Estimates, from a fitted model

Among its properties, europium copper phosphide (EuCu2P2) has an ML-estimated volume per atom of 16.86 Å³ per atom.
Summary
LaBiTe2Pb2O9
ML-estimated melting point: 1169 K
aluminum indium nitride (Al0.85In0.15N)? ML-estimated high-frequency dielectric constant is 4.37.
-- ML-estimated lattice contribution to the thermal conductivity of gadolinium nickel antimonide (GdNiSb) is 7.5 W/(m K)
Nominal ML-estimated fundamental gap of SrC6OCs2H6Cl2: 4.10 electron volts
entry: TiP2 [P6422] | ML-estimated energy of formation | -0.91 eV/at.
pretty sure the ML-estimated energy gap of Ba2ZnCu2S2O2 is 2.5 eV
# room-temperature ML-estimated bulk modulus for Zr2.11Ni2Sn0.89
value = '121 GPa'